| compound | method | remark | Young's modulus (Y) [GPa] |
|---|---|---|---|
| amorphous Co49B23Zn17Zr11 | ML-r²SCAN | a learned potential made the glass; the modulus is about 15% above a fully relaxed glass's | 153 |
| amorphous Ge8Sb15Se77 (at.%) | ML-r2SCAN+rVV10 | a learned potential made the glass | 15.4 |
| amorphous Ge35As40Te25 (at.%) | ML-r2SCAN+rVV10 | a learned potential made the glass | 32.8 |
| amorphous Hf0.9Mg0.1O0.82N0.72 | ML-r2SCAN+rVV10 | a learned potential made the glass | 163 |
| amorphous Si38N55O7 (at.%, mass density 2.537 g cm⁻³) | ML-r2SCAN+rVV10 | a learned potential made the glass | 235 |
| amorphous (SnO2)0.52(MgO)0.38(ZnO)0.1 | ML-r2SCAN+rVV10 | a learned potential made the glass | 128 |
| amorphous Y59Te27S14 | ML-r2SCAN+rVV10 | a learned potential made the glass | 57 |
| amorphous Ga42Sb24Te16Se18 (at.%) | ML-r2SCAN+rVV10 | a learned potential made the glass | 43.2 |
| amorphous Ca68Zr15Ti13Pd4 | ML-r²SCAN | a learned potential made the glass; the modulus is about 15% above a fully relaxed glass's | 22.0 |
| amorphous (SiO2)0.562(ZnO)0.396(Nb2O5)0.042 | ML-r2SCAN+rVV10 | a learned potential made the glass | 68 |
| amorphous Sn49In21Ge20Fe10 oxide | ML-r2SCAN+rVV10 | a learned potential made the glass | 111 |
| amorphous (ZrO2)0.7(SrO)0.3 | ML-r2SCAN+rVV10 | a learned potential made the glass | 102 |
| amorphous SnO2–ZnO (71 mol% SnO2, 29 mol% ZnO) | ML-r2SCAN+rVV10 | a learned potential made the glass | 122 |
| amorphous Ge29Sb10Se61 | ML-r2SCAN+rVV10 | a learned potential made the glass | 19.3 |
| amorphous Sc89H11 at 2.258 g/cm³ | ML-r2SCAN+rVV10 | a learned potential made the glass | 59 |
| amorphous Si68Fe32 oxynitride with 60% N | ML-r2SCAN+rVV10 | a learned potential made the glass | 157 |
| amorphous B73H27 (mass density 1.469 g cm⁻³) | ML-r2SCAN+rVV10 | a learned potential made the glass | 88 |
| amorphous Si71Ca29 oxynitride with 29% N | ML-r2SCAN+rVV10 | a learned potential made the glass | 99 |
| amorphous B0.54Al0.23Zr0.23O1.24N0.25 | ML-r2SCAN+rVV10 | a learned potential made the glass | 96 |
| amorphous Sn42Si33P25 oxide | ML-r2SCAN+rVV10 | a learned potential made the glass | 71 |
| amorphous Fe47Ta39Ba14 oxide | ML-r2SCAN+rVV10 | a learned potential made the glass | 79 |
| amorphous Ge44Sb12Te44 (at.%) | ML-r2SCAN+rVV10 | a learned potential made the glass | 30.9 |
| amorphous (SiO2)0.63(MgO)0.2(CaO)0.17 | ML-r2SCAN+rVV10 | a learned potential made the glass | 76 |
| amorphous (TiO2)0.601(Bi2O3)0.203(In2O3)0.196 | ML-r2SCAN+rVV10 | a learned potential made the glass | 87 |
| amorphous TeO2–TiO2 (87 mol% TeO2, 13 mol% TiO2) | ML-r2SCAN+rVV10 | a learned potential made the glass | 48.9 |
| amorphous (In2O3)0.414(ZnO)0.361(Ga2O3)0.09(SiO2)0.135 | ML-r2SCAN+rVV10 | a learned potential made the glass | 102 |
| amorphous B48Si42Ge10 oxide | ML-r2SCAN+rVV10 | a learned potential made the glass | 38.7 |
| amorphous Ni59Mo7B34 (at.%) | ML-r²SCAN | a learned potential made the glass; the modulus is about 15% above a fully relaxed glass's | 171 |
| amorphous (SiO2)0.7(MgO)0.16(TiO2)0.14 | ML-r2SCAN+rVV10 | a learned potential made the glass | 73 |
| amorphous Fe84Ni3B13 (at.%) | ML-r²SCAN | a learned potential made the glass; the modulus is about 15% above a fully relaxed glass's | 159 |
| amorphous (Al2O3)0.236(HfO2)0.433(ZrO2)0.293(Y2O3)0.038 | ML-r2SCAN+rVV10 | a learned potential made the glass | 145 |
| amorphous Al0.42Hf0.33La0.25O1.09N0.38 | ML-r2SCAN+rVV10 | a learned potential made the glass | 124 |